Machine-learning estimates, not calculations

hafnon (HfSiO4), first-neighbour pair formed by the Si vacancy and Ga on the Hf sublattice / surrogate HSE06 (remark: shallow levels aren't counted) / transition level below conduction band (0/-1) 5.96 eV
α-Al2O3, substitutional Y on the Al site adjacent to Ag at a site normally held by Al / ML-HSE06 (remark: shallow levels aren't counted) / transition level below conduction band (+2/+1) 7.97 eV
rhombohedral perovskite LaAlO3, hafnium on the lanthanum site paired with antimony substituting for lanthanum / ML-estimated HSE06 (remark: shallow levels aren't counted) / CBM-referenced depth of ε(+1/-1) 0.88 eV
quartz-type GeO2, Si substituting for O and Fe on the Ge sublattice on neighbouring sites / surrogate HSE06 (remark: shallow levels aren't counted) / CBM-referenced depth of ε(+4/+3) 4.26 eV
2H-AlN, nearest-neighbor pair of titanium substituting for aluminum and arsenic replacing an aluminum atom / estimated HSE06 (remark: shallow levels aren't counted) / -2/-3 transition level relative to the CBM (downward) 0.04 eV
monoclinic HfO2, nearest-neighbor pair of calcium at a hafnium site and calcium on the hafnium site / ML-estimated HSE06 (remark: shallow levels aren't counted) / -2/-4 level below the conduction band minimum 3.65 eV
alpha-quartz SiO2, As_Si substitution paired with interstitial K / estimated HSE06 (remark: shallow levels aren't counted) / transition level below conduction band (+1/0) 4.76 eV
zinc-blende SiGe, first-neighbour pair formed by Re substituting for Si and Se occupying one Si site, an ordered alloy / ML-estimated HSE06 (remark: shallow levels aren't counted) / 0/-1 thermodynamic level below the CBM 0.04 eV